These calculated values have been blurred a little, so none is exact

Compound	Space group	Case	Method	Remark	Result
diamond cubic Si	-	C on Si's site next to S on Si's site	approximate HSE06	-	binding energy (positive if they attract) (C_Si(0) + S_Si(+1) → C_Si–S_Si(+1)) 0.68 eV
Y2O3	Ia-3	Ta migration by the interstitial mechanism, bixbyite, charge +2, unpaired electrons: 3	approximate r2SCAN	If the spin changes on the way, to 1 unpaired electrons, the barrier in r2SCAN could be as low as 2.12 eV; If the spin changes on the way, to 1 unpaired electrons, the barrier in HSE06 could be as low as 2.26 eV	migration barrier (in all three dimensions) 2.58 eV
hafnon, HfSiO4	-	Si on the Hf sublattice next to the V_Hf defect	approximate HSE06	the host may rearrange around Si_Hf–v_Hf(+2); the host may rearrange around v_Hf(+2)	stabilization energy of the pair in Si_Hf(0) + v_Hf(+2) → Si_Hf–v_Hf(+2) 1.82 eV
β-Ga2O3	-	nearest-neighbor pair of a Zn atom occupying a Ga site and Zn at a Ga site	approximate HSE06	-	binding energy of the neutral pair 0.39 eV
Sc2O3	Ia-3	N(O) diffusing via V(O) in charge state +1, bixbyite	approximate r2SCAN	-	activation energy for migration (in all three dimensions) 1.85 eV
Cu2O	Pn-3m	nearest-neighbour pair of the O vacancy and a single O vacancy	approximate HSE06	-	location of ε(0/-1) above the valence band edge 1.64 eV
4H-SiC	-	Cl on the C sublattice adjacent to a single Sc atom replacing Si	approximate HSE06	-	location of ε(0/-1) above the valence band edge 2.92 eV
wurtzite GaN	-	arsenic replacing a nitrogen atom next to a beryllium interstitial	approximate HSE06	the host may rearrange around As_N–Be_i(0)	binding energy for E_F pinned at the conduction band's bottom 0.77 eV
beta-Si3N4	P63/m	complex of Si occupying one N site and Hf at a site normally held by Si at nearest-neighbour separation	approximate HSE06	Hf_Si–Si_N(+3) may not be converged	transition level above valence band (+3/+1) 1.61 eV
monoclinic ZrO2	-	Ca on the Zr sublattice paired with the Sr_Zr substitutional defect at nearest-neighbour distance	approximate HSE06	the host may rearrange around Ca_Zr–Sr_Zr(+1); a lower state of Ca_Zr–Sr_Zr(+1) may be missing; the host may rearrange around Ca_Zr–Sr_Zr(0)	transition level above valence band (+1/0) 1.16 eV
wurtzite ZnO	-	In_Zn substitutional defect next to Al substituting for Zn	approximate HSE06	-	binding energy with the Fermi level at the valence band's top -0.42 eV
orthorhombic Si2N2O	-	interstitial vanadium diffusion, charge state +2, unpaired electrons: 3	approximate HSE06	-	migration barrier height along [0 0 1] 0.23 eV